Estimates from a network trained on simulations for known or invented materials (not simulated directly):

ordered Hg0.5Zn0.5I (I-4m2, No. 119) was studied in ML-HSE, where its estimated minimum direct band gap equals 3.03 eV.
tin tetraborate (P2/c, No. 13) was studied in ML-r²SCANh, where its estimated minimum direct band gap equals 4.75 eV.
CdBe2Cl6 (C2/c, No. 15) was studied in ML-HSE, where its estimated minimum direct band gap equals 5.87 eV.
Within ML-HSE, SnNiNaO4 (Imma, No. 74) is found to have an estimated minimum direct band gap of 2.28 eV.
C2H8Br8O6 (P-1, No. 2) was studied in ML-HSE, where its estimated minimum direct band gap equals 3.39 eV.
Within ML-HSE, MnV6SiAgO14 (Cmmm, No. 65) is found to have an estimated minimum direct band gap of 1.14 eV.
GaNiGd3O7 (P63, No. 173) was studied in ML-HSE, where its estimated minimum direct band gap equals 4.74 eV.
CuGa4O8H3 (P-6m2) was studied in ML-HSE, where its estimated minimum direct band gap equals 2.98 eV.
Within ML-r²SCAN, HfMgLi2F8 (I-4, No. 82) is found to have an estimated minimum direct band gap of 7.78 eV.
Within ML-HSE, Sn4KCs7I4F12 (I4mm, No. 107) is found to have an estimated minimum direct band gap of 2.63 eV.
CdTlRbCl4 (P21/m, No. 11) was studied in ML-HSE, where its estimated minimum direct band gap equals 4.94 eV.
barium hexafluoroplatinate (R-3, No. 148) was studied in ML-r²SCAN, where its estimated minimum direct band gap equals 3.29 eV.
Within ML-r²SCAN, V4TiHfCa2O16 (Cc, No. 9) is found to have an estimated minimum direct band gap of 3.05 eV.
GeSe3 (I213, No. 199) was studied in ML-r²SCAN+rVV10, where its estimated minimum direct band gap equals 1.68 eV.
CoGa2MnTi4O13 (P21, No. 4) was studied in ML-r²SCAN+U, where its estimated minimum direct band gap equals 2.03 eV.
AuBaSF (Cmme, No. 67) was studied in ML-r²SCAN, where its estimated minimum direct band gap equals 1.91 eV.
ZrRb4S4 (P42/nmc, No. 137) was studied in ML-HSE, where its estimated minimum direct band gap equals 4.04 eV.
BaSr2GaSbO7 (I4mm) was studied in ML-r²SCAN, where its estimated minimum direct band gap equals 2.05 eV.
Within ML-r²SCAN, lithium lutetium fluoride (P-42c, No. 112) is found to have an estimated minimum direct band gap of 8.04 eV.
Within ML-r²SCAN, Li3Mn24Zn8Al3HfO40 (P3) is found to have an estimated minimum direct band gap of 1.02 eV.
Within ML-r²SCAN+rVV10, Sr2CdTc3I3O12 (C2/m) is found to have an estimated minimum direct band gap of 1.40 eV.
MnNaRbCl4 (P21/m, No. 11) was studied in ML-HSE, where its estimated minimum direct band gap equals 5.46 eV.
YGaP2O8 (P-3m1, No. 164) was studied in ML-r²SCAN+U, where its estimated minimum direct band gap equals 5.12 eV.
Sc3TiO7 (C2/m, No. 12) was studied in ML-HSE, where its estimated minimum direct band gap equals 2.04 eV.